Properties predicted by machine learning for known or invented materials

* CsBC7 (Pmmm), neutral vacancy on the carbon sublattice (V_{C}), C-rich: ML-r2SCAN formation energy 4.47 eV
* SrTiO3/K0.5Na0.5NbO3 grown on K0.5Na0.5Ta0.5Nb0.5O3(001): an ML model of a dielectric-dependent hybrid with spin–orbit coupling (remark: this method failed a lab check) electron barrier from the first layer into the second -0.57 eV